Values estimated by a neural network for real and hypothetical materials:

We ran ML-DFT (r2SCAN) on silicon aluminum tantalum oxide glass (Si0.85Al0.1Ta0.05O1.975) (remark: a learned potential made the glass) and found that its energy of formation per atom is -2.93 eV per atom.
When CaGa3Cr9O19 (space group P6_3/mmc, no. 194) is calculated with ML-r2SCAN+U, the estimated band gap is 2.44 eV.
We ran ML-r2SCAN+rVV10 on indium hafnium zinc oxide glass (In0.71Hf0.15Zn0.14O1.505) (remark: a learned potential made the glass) and found that its density is 7.20 g cm⁻³.
We ran ML-r2SCAN+rVV10 with HSE06 band edges on a film of cubic GaSb (110) on orthorhombic Zn2SnO4 (101) [spinel (111)] and found that its valence band offset ΔEv (positive if lower in Zn2SnO4) is 2.58 eV.
We ran an ML model of the study of adsorption in HSE06+D4 (starting from r2SCAN's structures) on a CuIn4(0001) slab (space group P-6m2, no. 187) and found that its energy of adsorption of hydrogen from D4-corrected HSE06 is 0.35 eV.
We ran ML-r2SCAN with HSE06 band edges on TaNi2/SiGe (110) (remark: this method failed a lab check) and found that its n-type Schottky barrier height is 0.65 eV.
When N_O in Gd2O3 (space group C2/m, no. 12) is calculated with ML-hybrid DFT (HSE06) (remark: further charges may be stable), the acceptor ionization energy (1-/0) is 1.99 eV.
When boron silicon phosphorus oxide glass (B0.49Si0.28P0.23O1.87) is calculated with ML-r2SCAN+rVV10 (remark: a learned potential made the glass), the tensile modulus is 43.5 GPa.
We ran ML-DFT (r2SCAN) on TaNi3/InGaP2 (001) and found that its interface energy E_int is 0.58 J m-2.
We ran ML-r2SCAN+U+rVV10 on Bi4Cr3RhO12 (space group R3, no. 146) and found that its shear modulus μ is 70 GPa.
When Se_As in Ti2Ir2BiAs (space group Pm, no. 6) is calculated with ML-hybrid DFT (HSE06) (remark: further charges may be stable), the E(0/1+) - E_VBM is 1.20 eV.
We ran ML-DFT (r2SCAN) on RbNa3S2 (space group C2/m) and found that its optical dielectric constant calculated with r2SCAN is 3.19.
When BeAlAsPo (space group R3m, no. 160) (temperature: 300) is calculated with ML-r2SCAN+rVV10, the direction-averaged phonon thermal conductivity of the isotopically pure crystal at 300 K from the Boltzmann transport equation with r2SCAN is 53 W m-1 K-1.
When Zn2HfGeW2O12 (space group Pnc2) is calculated with ML-r2SCANh, the estimated band gap is 4.03 eV.
We ran ML-DFT (r2SCAN) on a dilute W solute in Ru (space group P6_3/mmc, no. 194) and found that its heat of solution ΔH_sol from the pure element is -0.19 eV.
When aluminum zinc silicon oxide glass (Al0.51Zn0.41Si0.08O1.335) is calculated with ML-r2SCAN+rVV10 (remark: a learned potential made the glass), the density is 3.88 g cm⁻³.
We ran ML-HSE06 with spin–orbit coupling on the In0.4375Ga0.5625P–Zn0.875Cd0.125S0.25Se0.75 heterointerface, pseudomorphic on Ge0.96875Sn0.03125(110) (remark: this method failed a lab check) and found that its valence band offset ΔEv (positive if lower in Zn0.875Cd0.125S0.25Se0.75) is 0.56 eV.
We ran ML-DFT (r2SCAN) on amorphous Mo48Si38Ta14 (remark: a learned potential made the glass) and found that its density is 9.01 g cm⁻³.
When Tl4NpS4 (space group C2/m) is calculated with ML-DFT (r2SCAN), the optical dielectric constant calculated with r2SCAN is 8.1.
When MgVGe (space group P4/nmm, no. 129) is calculated with ML-DFT (r2SCAN), the shear modulus μ is 51 GPa.
When the amorphous ZrO2–crystalline NbVC2 interface, interfacial oxygen 4.5 nm⁻² is calculated with ML-DFT (r2SCAN) (remark: a learned potential made the glass; this method failed a lab check), the effective work function of the metal on the dielectric is 3.83 eV.
When BaAg2SnTeSe3 (space group P1, no. 1) is calculated with ML-r2SCAN and r2SCAN+rVV10, the ε(0) is 13.9.
We ran ML-r2SCAN+rVV10 on As-Al glass (29 at.% Al, balance As) (remark: a learned potential made the glass) and found that its ΔE_form is -0.43 eV per atom.
When a CuLuHf2O8(311) slab (space group C2/c, no. 15) is calculated with ML-RPBE, the RPBE adsorption energy of H is -2.33 eV.
When a GaIn4P5(100) slab (space group Imm2, no. 44) (from the bulk band edges) is calculated with ML-DFT (r2SCAN), the VBM depth below vacuum is 5.33 eV.
When Sc5Si3 on InP(110) is calculated with ML-DFT (r2SCAN), the interface energy E_int is -0.76 J m-2.
When Cs3TeN4(NH)2·3H2O (space group C2/c, no. 15) is calculated with ML-r2SCAN and HSE06, the high-frequency dielectric constant is 2.93.
We ran ML-DFT (r2SCAN) on Sc3Ti3Si5N3O16 (space group Pmc2_1, no. 26) and found that its electron effective mass is 4.9 mₑ.
We ran ML-DFT (r2SCAN) on HfTi3Ru4 (space group Pmmm, no. 47) and found that its E_f is -0.82 eV per atom.
We ran ML-DFT (r2SCAN) on thallium in tantalum at 400 K and found that its ΔG_seg (bulk → GB) is -0.56 eV.
When Fm-3m Cs2SnCl6(100) on Fd-3m ZnGa2O4(100) is calculated with ML-r2SCAN+rVV10 (remark: this method failed a lab check), the work of separation is 0.48 J m-2.
We ran ML-r2SCAN+rVV10 on the (301) surface of RbZnBi (space group Pnma) and found that its vacuum work function is 3.01 eV.